{"compound": "monoclinic ZnFeSi2O6", "space_group": "P2_1/c", "method": "ML-r2SCAN+U", "E_form [eV/atom]": -2.51}